Cr5CaSi2 possesses an ML-estimated hardness of 6.5 GPa.
Update: VGe2 ML-estimated hardness is 8.7 GPa.
The ML-estimated hardness of H7N11 at room temperature is 2.40 GPa.